# Learned estimates of DFT results for possibly hypothetical materials (not simulated directly)

[ML-r2SCAN meta-GGA] tetragonal Fe1 Pd3 Zn2 (312) (space group P4/mmm, No. 123): vacuum work function = 4.39 eV
[ML-r2SCAN+rVV10] Sc2Ir2RhS9 (space group C2/m), (201) surface: vacuum work function = 5.98 eV
[ML-r2SCAN meta-GGA] tetragonal Ga1 P2 Ti5 (112) (space group I4/mcm, No. 140): vacuum work function = 3.52 eV
[ML-r2SCAN meta-GGA] tetragonal Ag6 Cd1 Li1 (221) (space group P4/mmm, No. 123): vacuum work function = 4.08 eV